Estimated by a model fitted to DFT

compound, theory, remark, interfacial work of separation [J/m^2]
bcc sodium (111) grown on rhombohedral RbHoO2 (0001), surrogate r²SCAN+rVV10, this method failed a lab check: work of separation, 0.24
cubic cobalt aluminide (110) grown on FeB-type zirconium monogermanide (001), surrogate r²SCAN+rVV10, -, 2.65